At the ML-RPBE level, the (100) surface plane of NaNi4H8 in I-4m2, tetragonal shows a H adsorption energy (RPBE) of 0.02 eV.